Within ML-r²SCAN with HSE06's shift, amorphous Ge₄₇Si₁₉S₃₄ (remark: a learned potential made the glass; this method failed a lab check) is found to have an estimated band gap energy by the Tauc method of 0.9 eV.
glassy HfPOxNy (Hf:P = 52:48, O:N = 80:20) was studied in ML-r²SCAN with HSE06's shift (remark: a learned potential made the glass; this method failed a lab check), where its estimated band gap energy by the Tauc method equals 4.7 eV.
amorphous Ti55Y37Mo8 oxide was studied in ML-r²SCAN with HSE06's shift (remark: a learned potential made the glass; this method failed a lab check), where its estimated band gap energy by the Tauc method equals 4.1 eV.
Within ML-r²SCAN with HSE06's shift, amorphous (SiO₂)₀.₆₅(ZrO₂)₀.₁₈(BaO)₀.₁₇ (remark: a learned potential made the glass; this method failed a lab check) is found to have an estimated band gap energy by the Tauc method of 5.9 eV.
amorphous (ZrO₂)₀.₇₂(BaO)₀.₂₈ was studied in ML-r²SCAN with HSE06's shift (remark: a learned potential made the glass; this method failed a lab check), where its estimated band gap energy by the Tauc method equals 5.2 eV.
amorphous Zr₁₂Si₁₈Te₁₁S₅₉ was studied in ML-r²SCAN with HSE06's shift (remark: a learned potential made the glass; this method failed a lab check), where its estimated band gap energy by the Tauc method equals 1.7 eV.
Within ML-r²SCAN with HSE06's shift, amorphous Si42Al37Zr12B9 oxynitride with 16% N (remark: a learned potential made the glass; this method failed a lab check) is found to have an estimated band gap energy by the Tauc method of 4.8 eV.
amorphous Zr52Nb27Ti21 oxide was studied in ML-r²SCAN with HSE06's shift (remark: a learned potential made the glass; this method failed a lab check), where its estimated band gap energy by the Tauc method equals 4.3 eV.